ordered Hf0.5Zr0.5Ag (Fm-3m) by ML-r²SCAN → spectral reflectance R(λ) at 650 nm 55.7 %